Approximate values: calculated results with some random noise added.

Question: For a (20-23) GB in Ru with interstitial C at site 3, S substituting for Ru at the expanded site and the Ru atom at the compressed site removed, what is the segregation energy per defect in approximate r2SCAN (Ansatz, on a learned potential's structure, coarse mesh)? Answer: about -1.36 eV.
For a Σ3(111) grain boundary in Ir with Si for its tight atom, we find the approximate r2SCAN segregation energy per defect to be -0.71 eV.
The segregation energy per defect for the Ru (10-11) GB with C_i at site 1 in a 2× cell, according to approximate r2SCAN (VASP, on a learned potential's structure, cutoff ev: 450, mesh ang: 32, semicore: True), is -0.58 eV.
Approximate r2SCAN puts the segregation energy per defect for the Σ17(530) W GB with S_i at site 1 and Cl_W at the tight site at -3.47 eV.
The approximate r2SCAN (VASP, on a learned potential's structure, cutoff ev: 450, mesh ang: 32, semicore: True) data give the segregation energy per defect for Ru (10-13) GB (form 2) + tight-site vacancy as about -1.19 eV.
Estimated segregation energy per defect for a Σ11(332) grain boundary in W with P at interstitial site 2 and O at interstitial site 3 (approximate r2SCAN): about -2.76 eV.
According to approximate r2SCAN (Ansatz, on a learned potential's structure, grain ang: 16, mesh ang: 32), the segregation energy per defect for the Ru (20-23) grain boundary with O at interstitial site 3 equals -0.84 eV.
For a Ru (10-15) grain boundary with interstitial C at sites 1 and 3 and substitutional O at the tight site, we find the approximate HSE06 (Ansatz, on a learned potential's structure, coarse mesh) segregation energy per defect to be -1.69 eV.
